ML estimates for known or invented materials (not first-principles results)

Compound, Space group, System, Method, Remark, Result
KZnF3, Pm-3m, Se on F's site, ML-HSE06, further charges may be stable, transition level below conduction band (+1/0) 4.71 eV
SnPdF6, Pccm, -, ML-r2SCAN+rVV10, -, Debye temperature 274 K